Surrogate-model predictions

1. L12 ScRh$_3$(100)/CsCl-type NdZn(100) junction: ML-r²SCAN+rVV10 work of separation 4.06 J/m2
2. cubic Nb$_3$Al$_2$C(110)/hexagonal Zr$_5$Si$_3$(10$\bar{1}$0) junction: ML-r²SCAN+rVV10 work of separation 3.61 J/m2